Estimates for ideal, clean interfaces

[estimated r2SCAN+rVV10] Pm-3m YbIn(110) on P6/mmm ThIr5(10-10): interfacial work of separation = 3.59 J/m2
[estimated r2SCAN+rVV10] F-43m ZnS(110) on Pbca PdS2(001): interfacial work of separation = 0.32 J/m2
[estimated r2SCAN+rVV10] ErMg(110) covered by Sr(0001): interfacial work of separation = 1.27 J/m2
[estimated r2SCAN+rVV10] Rh(001) on top of C40-structured NbSi2(11−21) (remark: this method has passed no lab check, and failed one on pairs that react): interfacial work of separation = 5.11 J/m2
[estimated r2SCAN+rVV10] LaRu2(100) covered by CuAu(001): interfacial work of separation = 3.29 J/m2
[estimated r2SCAN+rVV10] Pb(111) on top of scheelite-structured LiYF4(112) (remark: this method failed a lab check: a work of adhesion's change between two substrates): interfacial work of separation = 0.26 J/m2
[estimated r2SCAN+rVV10] RbDyO2(10-14) covered by Y2C(10-14) (remark: this method failed a lab check: work of separation): interfacial work of separation = 1.94 J/m2
[estimated r2SCAN+rVV10] Im-3m W(110) on Fm-3m Pb(110): interfacial work of separation = 2.1 J/m2
[estimated r2SCAN+rVV10] IrSi(101) covered by FeCo(110): interfacial work of separation = 4.11 J/m2
[estimated r2SCAN+rVV10] Pnnm FeP2(010) on I4/mmm KAgO(101): interfacial work of separation = 1.2 J/m2
[estimated r2SCAN+rVV10] RuB2(001) covered by NbIr(101): interfacial work of separation = 5.08 J/m2
[estimated r2SCAN+rVV10] Pm-3m YPt3(110) on P63mc GaN(11-20) (remark: this method failed a lab check: work of separation): interfacial work of separation = 2.58 J/m2
[estimated r2SCAN+rVV10] TmIn3(110) covered by NiSb(10-11): interfacial work of separation = 2.3 J/m2
[estimated r2SCAN+rVV10] CoCr2O4(111) covered by LaB6(111) (remark: this method failed a lab check: work of separation): interfacial work of separation = 1.49 J/m2
[estimated r2SCAN+rVV10] Fm-3m LaSb(100) on Fm-3m LiCl(100) (remark: this method failed a lab check: work of separation): interfacial work of separation = 0.29 J/m2
[estimated r2SCAN+rVV10] Fm-3m DyH2(111) on Pnnm NiSb2(010): interfacial work of separation = 1.46 J/m2
[estimated r2SCAN+rVV10] Pm-3m ScPd3(110) on F-43m ScAuSn(110) (remark: this method failed a lab check: work of separation): interfacial work of separation = 3.11 J/m2
[estimated r2SCAN+rVV10] ZnSiO3(100) covered by BeF2(10-10): interfacial work of separation = 0.88 J/m2
[estimated r2SCAN+rVV10] InP(111)B covered by KYS2(0001): interfacial work of separation = 0.65 J/m2
[estimated r2SCAN+rVV10] HfRu(100) covered by BaAg2(011): interfacial work of separation = 2.37 J/m2
[estimated r2SCAN+rVV10] Ti2N(110) covered by Nb2GaC(0001): interfacial work of separation = 4.16 J/m2
[estimated r2SCAN+rVV10] TiRu(111) covered by CoGa3(111): interfacial work of separation = 4.36 J/m2
[estimated r2SCAN+rVV10] K(110) on top of delafossite-structured PdCoO2(01−12) (remark: this method has passed no lab check, and failed one on pairs that react): interfacial work of separation = 1.16 J/m2
[estimated r2SCAN+rVV10] P63mc InN(10-10) on R-3 CrI3(0001): interfacial work of separation = 0.41 J/m2